Crystal	Space group	Theory	Remark	Result
TaMo2SnN	P4/nmm, no. 129	ML-r²SCAN	-	intrinsic resistivity at 300 K 34.3 micro-ohm cm
Ge6H11NO2	P-1, no. 2	ML-r2SCAN+rVV10	-	hole effective mass mp* 2.31 m_0
a-In16Sn10Se33Te41	-	ML-r2SCAN+rVV10	a learned potential made the glass	elastic modulus (E) 23.8 GPa
Fr5Rb2Na5Li3As5	P2_1/m, no. 11	ML-r²SCAN	-	ΔEf -0.54 eV per atom
ordered Sr0.25Ca0.75Pd2	R3m, no. 160	ML-r²SCAN	-	intrinsic resistivity at 300 K 23.5 micro-ohm cm
Ca2Ga5Cu2Pt	Cmmm	ML-r²SCAN	-	intrinsic resistivity at 300 K 20.2 micro-ohm cm
amorphous Zn14Sb25In7Se54	-	ML-r2SCAN+rVV10	a learned potential made the glass	material density 5.27 g/cm^3
NbCoRu	Imma, no. 74	ML-r²SCAN	-	estimated band gap 0.00 eV
tetragonal V5Si3(100) deposited on cubic ZnSe(110)	-	ML-r2SCAN+rVV10	this method failed a lab check	ideal work of separation (W_sep) 2.16 J/m^2
a-Si21Sb79	-	ML-HSE	a learned potential made the glass	estimated Eg (without band tails) 1.34 eV
orthorhombic Ag2SiO3(010) deposited on cubic InP(110)	-	ML-r2SCAN+rVV10	this method failed a lab check	ideal work of separation (W_sep) 1.47 J/m^2
cubic YN(100) deposited on trigonal CaMg2As2(0001), coincidence cell 2	-	ML-r2SCAN+rVV10	this method failed a lab check	ideal work of separation (W_sep) 0.99 J/m^2